Machine-learning estimates, not calculations

{"formula": "BaTiF6(10-10) deposited on PrN(100)", "xc": "surrogate r2SCAN+rVV10", "work of separation [J m-2]": 0.69}
{"formula": "CuZn(110) on a MoO2(010) substrate", "xc": "surrogate r2SCAN+rVV10", "remark": "this method has passed no lab check, and failed one on pairs that react", "work of separation [J m-2]": 0.9}